F dissolved in Al at 450 K | ML-r²SCAN | grain boundary segregation free energy -0.78 eV
amorphous In83Ba11Ge6 oxide | ML-r²SCAN (remark: a learned potential made the glass) | static relative permittivity εr 15.2
orthorhombic AcI₂Cl (space group Cmcm, No. 63) | ML-HSE06 | predicted band gap 3.94 eV
orthorhombic ordered MgAl₂.₇₅In₀.₂₅Ga₃ (space group Immm, No. 71) | ML-r²SCAN | plasma energy 6.21 eV
tetragonal PbZn₃MgBa₃O₈ (space group I4mm, No. 107) | ML-HSE06 | predicted band gap 2.37 eV
amorphous Zn59W19Ge14In8 oxide | ML-r²SCAN with HSE06's shift (remark: a learned potential made the glass; this method failed a lab check) | predicted optical band gap (Tauc) 3.73 eV
KSr2GdSi2O8 (space group P-3m1) | ML-r²SCAN | predicted band gap 4.74 eV
trigonal PaGaO₄ (space group P3̄m1, No. 164) | ML-r²SCAN+rVV10 | predicted band gap 2.95 eV
tetragonal Cr₃CoSe₆ (space group I4₁/amd, No. 141) | ML-r²SCAN | B0 61 GPa
junction between Ge₁₋ₓSnₓ (x = 0.125) and Si₁₋ₓGeₓ (x = 0.71875), (001) orientation, at the in-plane lattice constant of Si₀.₂₅Ge₀.₇₅ | ML-HSE06 + SOC (remark: this method failed a lab check) | valence-band edge of Ge₀.₈₇₅Sn₀.₁₂₅ above that of Si₀.₂₈₁₂₅Ge₀.₇₁₈₇₅ 0.54 eV
Ni(111)–ZnF₂(100) interface | ML-r²SCAN+rVV10 (remark: this method failed a lab check) | work of separation W_sep 0.78 J/m^2
cubic GaCa₂SbO₆ (space group Fm3̄m, No. 225) | ML-r²SCAN | predicted band gap 2.71 eV
ZrCo2Be2 (space group I4/mmm), Be and Co on each other's sites, charge: 0 | ML-r²SCAN | energy required to interchange two atoms on nearby lattice sites 0.65 eV
tetragonal ordered Hf₀.₅Ti₀.₅N (space group I4₁/amd, No. 141), V_N⁰, N-rich | ML-r²SCAN | E_form 3.27 eV
Sn(100)–LiCl(110) interface | ML-r²SCAN+rVV10 with HSE06 band edges | electron Schottky barrier 4.08 eV
ZrSe₃(001) (P2₁/m)/SiS₂(010) (Ibam) stack | ML-r²SCAN+rVV10 with HSE06 band edges | valence-band edge of ZrSe₃ above that of SiS₂ 1.09 eV
ScSiSe3 (space group P-31m) | ML-r²SCAN (remark: without LO-TO splitting) | highest Γ-point phonon frequency 552 cm^-1
orthorhombic BiMoO₆I (space group Pna2₁, No. 33) | ML-r²SCAN | electron effective mass m* 2.04 mₑ
triclinic Nb₃Ca₉AsP₉N (space group P1̄, No. 2) | ML-r²SCAN | B0 59 GPa
Pt(111) (Fm3̄m)/NiTiO₃(0001) (R3̄) | ML-r²SCAN+rVV10 with HSE06 band edges (remark: this method failed a lab check) | electron Schottky barrier 2.06 eV
rhombohedral SnNiSc₂La₂ (space group R3, No. 146), (21̄1̄3) surface plane | ML-r²SCAN | vacuum work function 3.10 eV
junction between AlP₁₋ₓSbₓ (x = 0.625) and In₀.₁₈₇₅Al₀.₈₁₂₅As₀.₆₈₇₅Sb₀.₃₁₂₅, (001) orientation, at the in-plane lattice constant of In₀.₇₅Al₀.₂₅As | ML-HSE06 + SOC (remark: this method failed a lab check) | valence-band edge of AlP₀.₃₇₅Sb₀.₆₂₅ above that of In₀.₁₈₇₅Al₀.₈₁₂₅As₀.₆₈₇₅Sb₀.₃₁₂₅ 0.05 eV
Au(111)–YSi(010) interface | ML-r²SCAN+rVV10 (remark: this method failed a lab check) | work of separation W_sep 2.49 J/m^2
Au(111) (Fm3̄m)/RbCl(100) (Fm3̄m) | ML-r²SCAN+rVV10 with HSE06 band edges (remark: this method failed a lab check) | electron Schottky barrier 3.48 eV